Calculated results with some random noise added

compound	case	functional	binding energy of the complex (neutral pair from neutral constituents, positive = bound) [eV]
c-Si	Ga–C defect pair (Ga_Si–C_Si)	approximate HSE06	0.53